Estimates, from a fitted model

ML-estimated polycrystalline Young's modulus [GPa]
GeLiNd: 95
Al₀.₀₄₆Ge₀.₉₄₅Sn₀.₀₀₅₄Pb₀.₀₀₃₆: 95
orthorhombic Li₂EuSi (#59): 55
Zr₀.₃₂Nb₀.₆₈O₂: 226
NiPt₅As: 174
SrFe₄Bi₁₂: 60
Si₂Rh: 135
Yb₂Er₂Lu₂Ge₆O₂₁: 168
Sr₂GaN: 68
Ti₀.₂Al₀.₈N: 293
Sm₂CdSi₂: 138
Ca₂Sb₃: 60
HoCuNi₄: 183
V₂CS: 270
RuGe₂: 221
Ni₄Sb₉.₄₂Sn₂.₅₈: 104